Machine-learning estimates, not calculations

Ti₂GaN(101̄0)/lithium(110); ML-estimated r²SCAN+rVV10; ideal work of separation (W_sep) 1.41 J/m2
Sc₃InN(110)/zinc monoarsenide (010); ML-estimated r²SCAN+rVV10 (remark: this method failed a lab check: work of separation); ideal work of separation (W_sep) 2.23 J/m2
aluminum(110)/lanthanum scandate (001); ML-estimated r²SCAN+rVV10 (remark: this method failed a lab check: work of separation); ideal work of separation (W_sep) 1.76 J/m2
lead(100)/LaMg₃(100); ML-estimated r²SCAN+rVV10; ideal work of separation (W_sep) 1.63 J/m2
LiPd(101̄0)/cesium(100); ML-estimated r²SCAN+rVV10; ideal work of separation (W_sep) 1.22 J/m2
gallium arsenide (111)B/cubic cadmium sulfide (111)A; ML-estimated r²SCAN+rVV10; ideal work of separation (W_sep) 1.57 J/m2
ruthenium monosilicide (110)/magnesium fluoride (110); ML-estimated r²SCAN+rVV10; ideal work of separation (W_sep) 0.59 J/m2
Pmn21 Cu3PSe4(010) on Pnma YCuS2(100); ML-estimated r²SCAN+rVV10; ideal work of separation (W_sep) 0.72 J/m2
InGaAs₂(001) [zincblende (100)]/RbErO₂(0001); ML-estimated r²SCAN+rVV10; ideal work of separation (W_sep) 0.37 J/m2
TiAlN₂(110) [rock salt (100)]/cubic cadmium sulfide (110); ML-estimated r²SCAN+rVV10 (remark: this method failed a lab check: work of separation); ideal work of separation (W_sep) 0.74 J/m2
zirconium tritelluride (001)/BaMoO₃(100); ML-estimated r²SCAN+rVV10; ideal work of separation (W_sep) 1.12 J/m2
Fm-3m ThGe(100) on I4/mmm Sr2ZnN2(001); ML-estimated r²SCAN+rVV10 (remark: this method failed a lab check: work of separation); ideal work of separation (W_sep) 0.84 J/m2
CoGa(110)/Pt₃Si(101̄); ML-estimated r²SCAN+rVV10; ideal work of separation (W_sep) 3.04 J/m2
Pmmn Cu3Al(100) on Pm-3m TiTc(110); ML-estimated r²SCAN+rVV10; ideal work of separation (W_sep) 3.92 J/m2
copper(110)/silica(100) (P4₁2₁2); ML-estimated r²SCAN+rVV10 (remark: this method failed a lab check: work of separation); ideal work of separation (W_sep) 2.14 J/m2
platinum manganese (101)/LaMg(100); ML-estimated r²SCAN+rVV10; ideal work of separation (W_sep) 2.65 J/m2
TaNi₂(001)/FeAl₆(100); ML-estimated r²SCAN+rVV10; ideal work of separation (W_sep) 4.24 J/m2
neodymium monotelluride (100)/LaMg₂(111); ML-estimated r²SCAN+rVV10; ideal work of separation (W_sep) 1.14 J/m2
titanium disilicide (010) (Cmcm)/calcium oxide (100); ML-estimated r²SCAN+rVV10 (remark: this method failed a lab check: work of separation); ideal work of separation (W_sep) 2.33 J/m2
dimolybdenum carbide (101)/Ir₄Si₅(001); ML-estimated r²SCAN+rVV10; ideal work of separation (W_sep) 4.52 J/m2
PrCd(100)/LaRu₂(111); ML-estimated r²SCAN+rVV10; ideal work of separation (W_sep) 2.79 J/m2
I4/mmm Mn2Au(001) on I4/mcm Hf2Ge(101); ML-estimated r²SCAN+rVV10; ideal work of separation (W_sep) 3.19 J/m2
ruthenium aluminide (100)/palladium(100); ML-estimated r²SCAN+rVV10; ideal work of separation (W_sep) 4.46 J/m2
niobium(110)/palladium monogermanide (011); ML-estimated r²SCAN+rVV10; ideal work of separation (W_sep) 3.25 J/m2